Output of a DFT surrogate for real and hypothetical materials.

formula; space group; theory; result
CaNi₂; C2/m; ML-r²SCAN; estimated energy gap 0.0 eV
Pd₃AgAu₂; Cmmm; ML-r²SCAN; heat of formation -0.1 eV per atom